To the reader: each result here is what a machine-learned model estimates the named functional would give, not a calculation or measurement. Some random noise has been added.

With exchange and correlation described by ML-r2SCAN, the segregation energy (final minus initial energy as the dopant leaves the semiconductor interior for the best interface site) for Bi occupying one Si site at the interface of Si(110) with an overlayer of Pt2Sn3 (remark: an idealized interface) is -1.0 eV.
This section concerns an extra B atom between lattice sites in the interfacial region of Pt2Ge (Fe2P type)/Si(001) (remark: an idealized interface), whose interface segregation energy (lowest-energy interface site minus semiconductor bulk site) in ML-r2SCAN is -3.7 eV.
The segregation energy (dopant energy at the best interface site minus that inside the semiconductor) that ML-r2SCAN assigns to Mn at an interstitial site located at the Si(111)/Zr2Si (relaxed from COD 2310931) boundary (remark: an idealized interface) is -1.7 eV.
The ML-HSE06 functional places the neutral binding energy (referenced to the two isolated neutral defects, positive if pairing is favoured) for the first-neighbour pair formed by a substitutional Sb atom and substitutional Zr in germanium at 1.3 eV.
Next is the interface between Rh(111) and TiO2(110) (rutile structure) containing H impurities at 3.9e14 cm⁻² (remark: this method failed a lab check: a work of adhesion's change between two substrates), where ML-r2SCAN+rVV10 puts the relaxed interfacial work of separation at 1.2 J/m².
In ML-HSE06, the binding energy (separated minus paired, all defects neutral) associated with the V_Ti defect as a nearest neighbour of the Mo_Ti substitutional defect in anatase TiO2 is 2.9 eV.
Next is Pb(111) in contact with Ta-ended 211 MAX-type Ta2AlC(0001) across an interface containing 6.8e14 H atoms per square centimetre (remark: this method has passed no lab check, and failed one on pairs that react), where ML-r2SCAN+rVV10 puts the film-substrate work of separation (including relaxation, with the impurity remaining on the surface where it is more stable) at 1.77 J/m².
